## melt-quenched amorphous Al0.51Ba0.49O0.06N0.8
ML-r²SCAN results
remark: a learned potential made the glass
static k value: 14.8

## Fm-3m GeTe(100) on P63/mmc WB2(0001)
ML-r2SCAN+rVV10 results
remark: this method failed a lab check
interfacial work of separation: 2.95 J/m2

## ordered CoGe0.5Si0.5P2 (space group No. 82)
ML-r²SCAN results
remark: without LO-TO splitting
maximum zone-center phonon frequency (no LO-TO splitting): 487 cm^-1

## Na16BiSc7B8O32 (space group No. 82)
ML-HSE results
estimated bandgap energy: 4.24 eV

## crystalline ReTa/amorphous HfO2 interface, with 7 interfacial O atoms per nm²
ML-r²SCAN results
remark: a learned potential made the glass
work of adhesion Wad for rigid separation: 2.97 J/m2

## ordered Hg0.5Cd0.5Te (space group No. 55), Hg vacancy defect
ML-HSE results
remark: further charges may be stable
(0/-1) defect level above the top of the valence band: 0.30 eV

## Zn4Ga3Cu4AsS12 (space group No. 55), neutral S vacancy defect, S-rich chemical potentials
ML-r²SCAN results
ΔEf: 1.95 eV

## copper(II) telluride (space group No. 186)
ML-r2SCAN+rVV10 results
shear elastic modulus: 10.1 GPa